Output of a DFT surrogate for materials that may not exist (not calculations):

ML-HSE06 run on Os2Si3 (Pbcn, orthorhombic), Al_{Si} center (remark: further charges may be stable) finished: acceptor ionization energy (0/−) = 0.00 eV
ML-r²SCAN with HSE06 band edges run on Ga3ScN4 (Pm, monoclinic), N_{i} center (remark: further charges may be stable) finished: acceptor ionization energy (0/−) = 2.31 eV
ML-r²SCAN with HSE06 band edges run on BeGeP2 (I-42d), V on Ge's site (remark: further charges may be stable) finished: acceptor ionization energy (0/−) = 0.73 eV
ML-r²SCAN+rVV10 with HSE06 band edges run on Ba3TiS5 (I4/mcm, tetragonal), Al_{Ti} center (remark: further charges may be stable) finished: acceptor ionization energy (0/−) = 0.21 eV
ML-r²SCAN with HSE06 band edges run on Cu2ZnSnS4 (I-4, tetragonal), V_{Zn} center (remark: further charges may be stable) finished: acceptor ionization energy (0/−) = 0.07 eV
ML-r²SCAN+rVV10 with HSE06 band edges run on Ag2HgGeTeS3 (Cm), Ag vacancy (remark: further charges may be stable) finished: acceptor ionization energy (0/−) = 0.05 eV
ML-r²SCAN with HSE06 band edges run on Nb2CoIrGe2 (Pm, monoclinic), vanadium substitutional on cobalt (remark: further charges may be stable) finished: acceptor ionization energy (0/−) = 0.91 eV
ML-DD-RSH-CAM run on YPSe3S (P-1, triclinic), Al_{Y} center (remark: further charges may be stable) finished: acceptor ionization energy (0/−) = 2.23 eV
ML-HSE06 run on InAlSb2 (P-4m2), V on In's site (remark: further charges may be stable) finished: acceptor ionization energy (0/−) = 0.78 eV
ML-r²SCAN+rVV10 with HSE06 band edges run on La3MnFeS7 (P63), La on Fe's site (remark: further charges may be stable) finished: acceptor ionization energy (0/−) = 2.04 eV
ML-HSE06 run on Cu6Mg3Sn3Se4S8 (Cm, monoclinic), Mo_{Sn} center (remark: further charges may be stable) finished: acceptor ionization energy (0/−) = 1.13 eV
ML-r²SCAN+rVV10 with HSE06 band edges run on Ga2SbAs (I-42d, tetragonal), Sb_{Ga} center (remark: further charges may be stable) finished: acceptor ionization energy (0/−) = 1.25 eV
ML-r²SCAN with HSE06 band edges run on C7H5FO3 (P21/c), C vacancy (remark: further charges may be stable) finished: acceptor ionization energy (0/−) = 3.40 eV
ML-HSE06 run on LuTaO4 (I41/a, tetragonal), Cu_{Ta} center (remark: further charges may be stable) finished: acceptor ionization energy (0/−) = 1.17 eV
ML-DD-RSH-CAM run on CaSb2F12 (P-1, triclinic), Si_{Sb} center (remark: further charges may be stable) finished: acceptor ionization energy (0/−) = 5.69 eV
ML-DD-RSH-CAM run on TlIn7Si3Se2S9 (P-1, triclinic), V_{Tl} center (remark: further charges may be stable) finished: acceptor ionization energy (0/−) = 0.11 eV
ML-r²SCAN with HSE06 band edges run on ZrO(SeO3) (P21/m, monoclinic), V_{O} center (remark: further charges may be stable) finished: acceptor ionization energy (0/−) = 3.86 eV
ML-HSE06 run on LiSO3F (P21, monoclinic), V_{Li} center (remark: further charges may be stable) finished: acceptor ionization energy (0/−) = 1.24 eV
ML-r²SCAN with HSE06 band edges run on C7H2AgI3O2 (P21/c, monoclinic), I_{Ag} center (remark: further charges may be stable) finished: acceptor ionization energy (0/−) = 1.99 eV
ML-HSE06 run on barium tetragermanate-type BaSi4O9 (P321, trigonal), V_{O} center (remark: further charges may be stable) finished: acceptor ionization energy (0/−) = 6.02 eV
ML-DD-RSH-CAM run on Ca3Te2Se (Cc), Se vacancy (remark: further charges may be stable) finished: acceptor ionization energy (0/−) = 3.97 eV
ML-DD-RSH-CAM run on AgCdInSe3 (Cm, monoclinic), Fe_{In} center (remark: further charges may be stable) finished: acceptor ionization energy (0/−) = 0.42 eV
ML-DD-RSH-CAM run on BaZnAsF (P4/nmm, tetragonal), C_{As} center (remark: further charges may be stable) finished: acceptor ionization energy (0/−) = 0.81 eV
ML-DD-RSH-CAM run on Al2SiSe (I-42d, tetragonal), V_{Si} center (remark: further charges may be stable) finished: acceptor ionization energy (0/−) = 1.24 eV
ML-HSE06 run on Ga3BeN4 (Cm, monoclinic), N_{Be} center (remark: further charges may be stable) finished: acceptor ionization energy (0/−) = 1.97 eV
ML-HSE06 run on CsBSe3 (P21/c), N on Se's site (remark: further charges may be stable) finished: acceptor ionization energy (0/−) = 0.91 eV
ML-r²SCAN with HSE06 band edges run on MgGeN2 (I-42d, tetragonal), N_{Ge} center (remark: further charges may be stable) finished: acceptor ionization energy (0/−) = 3.03 eV
ML-r²SCAN with HSE06 band edges run on PdAs2S4 (C2/c, monoclinic), Pd_{S} center (remark: further charges may be stable) finished: acceptor ionization energy (0/−) = 1.09 eV
ML-r²SCAN+rVV10 with HSE06 band edges run on Ba2MgBi2 (Cmc21, orthorhombic), Fe_{Mg} center (remark: further charges may be stable) finished: acceptor ionization energy (0/−) = 0.83 eV
ML-HSE06 run on Na4SiO4 (P42/n), C on O's site (remark: further charges may be stable) finished: acceptor ionization energy (0/−) = 3.92 eV
ML-r²SCAN+rVV10 with HSE06 band edges run on laurionite-type Ba(OH)I, I_{O} center (remark: further charges may be stable) finished: acceptor ionization energy (0/−) = 2.90 eV
ML-DD-RSH-CAM run on MgBe2Se3 (Fdd2, orthorhombic), V_{Se} center (remark: further charges may be stable) finished: acceptor ionization energy (0/−) = 3.63 eV